Estimated by a model fitted to DFT

Within estimated HSE06, $\mathrm{C_{Si}}$–$\mathrm{Sn_{Si}}$ in β-Si$_{3}$N$_{4}$ [P6$_{3}$/m, no. 176] is found to have a pairing energy (E$_{F}$ at the VBM, energy released on pairing) of 0.6 eV.
Within estimated HSE06, $\mathrm{Be_{Hf}}$–$\mathrm{Li_{i}}$ in o-HfO$_{2}$ [Pca2$_{1}$, no. 29] is found to have a pairing energy (($\mathrm{Be_{Hf}}$–$\mathrm{Li_{i}}$)[−1] formed from $\mathrm{Be_{Hf}}$[−2] + $\mathrm{Li_{i}}$[+1], energy released on pairing) of 1.61 eV.
$\mathrm{Cl_{Te}}$–$\mathrm{H_{i}}$ in zinc blende ZnTe was studied in ML-estimated HSE06, where its pairing energy (($\mathrm{Cl_{Te}}$–$\mathrm{H_{i}}$)[−2] formed from $\mathrm{Cl_{Te}}$[−1] + $\mathrm{H_{i}}$[−1], energy released on pairing) equals 0.33 eV.
$\mathrm{Fe_{Hf}}$–$\mathrm{Ti_{Hf}}$ in ordered Hf$_{0.5}$Zr$_{0.5}$O$_{2}$ [Pc, no. 7] (an ordered alloy) was studied in ML-predicted HSE06, where its pairing energy (($\mathrm{Fe_{Hf}}$–$\mathrm{Ti_{Hf}}$)[0] formed from $\mathrm{Fe_{Hf}}$[0] + $\mathrm{Ti_{Hf}}$[0], energy released on pairing) equals 0.16 eV.
$\mathrm{Ba_{Mo}}$–$\mathrm{Zr_{Mo}}$ in 2H-MoS$_{2}$ [P6$_{3}$/mmc, no. 194] was studied in surrogate HSE06, where its pairing energy (neutral defects, energy released on pairing) equals 1.21 eV.
$\mathrm{Al_{B}}$–$\mathrm{Cd_{B}}$ in h-BN [P6$_{3}$/mmc, no. 194] was studied in estimated HSE06, where its pairing energy (($\mathrm{Al_{B}}$–$\mathrm{Cd_{B}}$)[−1] formed from $\mathrm{Al_{B}}$[0] + $\mathrm{Cd_{B}}$[−1], energy released on pairing) equals 0.06 eV.
Al on In's site next to Mn on In's site in bixbyite In2O3 [Ia-3] was studied in ML-HSE06, where its pairing energy (($\mathrm{Al_{In}}$–$\mathrm{Mn_{In}}$)[0] formed from $\mathrm{Al_{In}}$[0] + $\mathrm{Mn_{In}}$[0], energy released on pairing) equals 0.01 eV.
Within ML-estimated HSE06, $\mathrm{Ba_{Si}}$–$\mathrm{K_{i}}$ in alpha-quartz SiO$_{2}$ [P3$_{2}$21, no. 154] is found to have a pairing energy (($\mathrm{Ba_{Si}}$–$\mathrm{K_{i}}$)[+1] formed from $\mathrm{Ba_{Si}}$[0] + $\mathrm{K_{i}}$[+1], energy released on pairing) of 1.49 eV.